Calculated results with some random noise added

## HfO2 [Pca21], N_O-Sc_Hf complex
approximate HSE06 results
remark: the host may rearrange around N_O–Sc_Hf(+4); N_O–Sc_Hf(+4) may not be converged
transition level below conduction band (+4/+3): 5.04 eV